Learned estimates of DFT results for possibly hypothetical materials (not first-principles results).

Na3VO4 in P-43n, #218 / ML-G0W0 with spin-orbit coupling / predicted band gap: 6.87 eV
CaLi4SeS2 in P4/mmm / ML-hybrid DFT (HSE06) / predicted band gap: 3.57 eV
(AsCl4)(AsBr6) in R32 / ML-hybrid DFT (HSE06) / predicted band gap: 2.23 eV
NaSc4Ge2BiTe4 in R3m, #160 / ML-hybrid DFT (HSE06) / predicted band gap: 0.00 eV